All results below come from a machine-learned surrogate that estimates what the named method would give; none is a calculation or measurement. Some random noise has been added.

The binding energy (positive if they attract) (between neutral defects) obtained with estimated HSE06 for the N$_{i}$-B$_{Ti}$ complex in antiferrodistortive STO is 1.4 eV.
The neutral-interstitial binding energy that estimated HSE06 assigns to germanium containing an extra Co atom between lattice sites attached to a complex of one vacancy and four Se on adjoining lattice sites is 1.6 eV.
If estimated HSE06 is used for the manganese–manganese complex (Mnᵢ–Mnᵢ) in silicon-I, the resulting association energy (energy released on pairing) for neutral defects is 1.4 eV.
Going by estimated r2SCAN+rVV10, the work of adhesion (energy per area to part the interface into relaxed surfaces, leaving the impurity where the energy is lower) for In(101) on Nb-terminated NbB₂(0001) with S at a coverage of 0.25 ML between them (remark: this method has passed no lab check, and failed one on pairs that react) should be about 2.4 J/m2.
Estimated HSE06 binding energy (positive if they attract) (between neutral defects) for a defect pair of B incorporated on the Si sublattice and Ni incorporated on the Si sublattice in zincblende Si0.5Ge0.5 (atomically ordered alloy): 0.2 eV.
